Approximate values from a learned model for materials that may not exist (not first-principles results):

ML-r2SCAN+U gives orthorhombic EuCoO3 (remark: without LO-TO splitting) a top optical phonon of 628 cm⁻¹.
ML-r2SCAN with hybrid band edges gives the a-B0.6P0.4O1.9/monolayer MoS2 insulator-semiconductor interface (remark: a learned potential made the glass; this method failed a lab check) an electron barrier of 3.38 eV.
ML-DFT-HSE06 gives BiAs3O6 (No. 2) a predicted band gap of 4.19 eV.
ML-DFT-r2SCAN predicts that Cu8N (Fm-3m) has a bulk modulus of 163 GPa.